Lu2CO5 (No. 36) / ML-r2SCAN meta-GGA / estimated bandgap energy: 5.09 eV
V6GaAl5 (No. 65) / ML-r2SCAN meta-GGA / estimated bandgap energy: 0.00 eV